Machine-learning estimates, not calculations

We ran ML-estimated r2SCAN+rVV10 on P21/c MoO2(100) on P63/mmc MgMoN2(0001) (remark: this method failed a lab check: work of separation) and found that its work of separation per unit area is 2.61 J/m2.
When LaNi$_2$(111) (Fd-3m) on a Ta$_2$C(10-10) (P-3m1) substrate is calculated with ML-estimated r2SCAN+rVV10, the work of separation per unit area is 4.25 J/m2.